- AgCa₂AlS₄ in I4̄2m, Agᵢ diffusion, ion charge: 1, path: the easiest: ML-r²SCAN on a learned potential's paths diffusion energy barrier 0.08 eV
- KAsP2O7 in C2, K migration by the vacancy mechanism, charge: 2, path: the easiest: ML-r²SCAN on a learned potential's paths diffusion energy barrier 0.81 eV
- Zn₂Ge₂SbP₃ in C2, Zn vacancy (V(Zn)) diffusion, ion charge: 2, path: the easiest: ML-r²SCAN on a learned potential's paths diffusion energy barrier 1.30 eV
- fcc Pd, Pdᵢ diffusion, path: the easiest: ML-r²SCAN on a learned potential's paths diffusion energy barrier 0.30 eV
- Li₄RhSnO₆ in C2, Li vacancy (V(Li)) diffusion, ion charge: 3, path: the easiest: ML-HSE06 on a learned potential's paths diffusion energy barrier 0.51 eV
- Sr₅Ta₄O₁₅ in P3̄c1, Sr vacancy (V(Sr)) diffusion, ion charge: 2, path: the easiest: ML-r²SCAN on a learned potential's paths diffusion energy barrier 0.69 eV
- La₃Ge in Pm3̄m, La vacancy (V(La)) diffusion, path: the easiest: ML-r²SCAN on a learned potential's paths diffusion energy barrier 0.39 eV
- Mg₃Hg₂Se₅ in F4̄3m, Mgᵢ diffusion, ion charge: 2, path: the easiest: ML-HSE06 on a learned potential's paths diffusion energy barrier 0.81 eV
- BaSr3Si2 in Pmc21, Si migration by the vacancy mechanism, path: the easiest: ML-HSE06 on a learned potential's paths diffusion energy barrier 1.49 eV
- Ba₁₈Ta₄Sn₃Te₁₅Se₁₈ in C2, Te vacancy (V(Te)) diffusion, ion charge: -2, path: the easiest: ML-HSE06 on a learned potential's paths diffusion energy barrier 1.07 eV
- Ti₂VHg in P4₂/mmc, Hg vacancy (Vac(Hg)) diffusion, path: the easiest: ML-r²SCAN on a learned potential's paths diffusion energy barrier 1.35 eV
- ScGaO₃ in Pnma, O vacancy (V(O)) diffusion, ion charge: -2, path: the easiest: ML-r²SCAN on a learned potential's paths diffusion energy barrier 0.63 eV
- TcSbO₂F₈ in P2₁/c, Oᵢ diffusion, ion charge: 2, path: the easiest: ML-HSE06 on a learned potential's paths diffusion energy barrier 0.84 eV
- MgWSiO6 in Pca21, O migration by the vacancy mechanism, charge: -2, path: the easiest: ML-r²SCAN on a learned potential's paths diffusion energy barrier 1.21 eV
- TaIn₄Si₆N₄ in C2/m, N vacancy (V(N)) diffusion, path: the easiest: ML-r²SCAN on a learned potential's paths diffusion energy barrier 1.96 eV
- Hf₃GeO₈ in P1, O vacancy (V(O)) diffusion, ion charge: -2, path: the easiest: ML-r²SCAN on a learned potential's paths diffusion energy barrier 0.68 eV
- Ru(NO₃)₂ in P2₁/c, Ru vacancy (V(Ru)) diffusion, ion charge: 2, path: the easiest: ML-r²SCAN+rVV10 on a learned potential's paths diffusion energy barrier 2.36 eV
- Ba₂MgSb₄Se₂O₆F₁₈ in Pmm2, F vacancy (V(F)) diffusion, ion charge: -1, path: the easiest: ML-r²SCAN+rVV10 on a learned potential's paths diffusion energy barrier 0.36 eV
- Bi2Se3 in Pnma, Se migration by the vacancy mechanism, charge: -2, path: the easiest: ML-r²SCAN+rVV10 on a learned potential's paths diffusion energy barrier 0.68 eV
- Cs₄TeS₅ in P2₁/m, Teᵢ diffusion, ion charge: 1, path: the easiest: ML-r²SCAN on a learned potential's paths diffusion energy barrier 0.49 eV
- AlPSe₃S in P1, Se vacancy (V(Se)) diffusion, ion charge: 2, path: the easiest: ML-r²SCAN+rVV10 on a learned potential's paths diffusion energy barrier 1.03 eV
- Sr₃HfGe₂O₉ in P3̄m1, Hf vacancy (V(Hf)) diffusion, ion charge: 2, path: the easiest: ML-HSE06 on a learned potential's paths diffusion energy barrier 3.49 eV
- Ag₂BeGeS₄ in Pmn2₁, Ag vacancy (V(Ag)) diffusion, ion charge: 1, path: the easiest: ML-r²SCAN on a learned potential's paths diffusion energy barrier 0.48 eV
- CaGa₂O₄ in Pnma, O vacancy (V(O)) diffusion, ion charge: -2, path: the easiest: ML-r²SCAN on a learned potential's paths diffusion energy barrier 0.78 eV
- CuO in Fm3̄m, Cu vacancy (V(Cu)) diffusion, ion charge: 2, path: the easiest: ML-HSE06 on a learned potential's paths diffusion energy barrier 0.93 eV
- Mg₂Ge₁₁Ru₃Rh₈ in R3̄m, Ruᵢ diffusion, path: the easiest: ML-r²SCAN on a learned potential's paths diffusion energy barrier 1.16 eV
- Ti₂AlN in P6₃/mmc, Al vacancy (V(Al)) diffusion, path: the easiest: ML-r²SCAN on a learned potential's paths diffusion energy barrier 0.86 eV
- Hf3NiRh2 in P4/mmm, Hf migration by the vacancy mechanism, path: the easiest: ML-r²SCAN on a learned potential's paths diffusion energy barrier 0.93 eV
- Al₃In₅Ga₂P₁₀ in Ima2, Alᵢ diffusion, ion charge: 3, path: the easiest: ML-HSE06 on a learned potential's paths diffusion energy barrier 1.35 eV
- Zr₂O in P4₂/mnm, O vacancy (V(O)) diffusion, path: the easiest: ML-r²SCAN on a learned potential's paths diffusion energy barrier 2.17 eV
- Sr3In2As4 in C2/c, As migration by the vacancy mechanism, charge: -3, path: the easiest: ML-HSE06 on a learned potential's paths diffusion energy barrier 0.79 eV
- C14H8Cl2O2 in P2/c, C migration by the interstitial mechanism, charge: 1, path: the easiest: ML-HSE06 on a learned potential's paths diffusion energy barrier 0.74 eV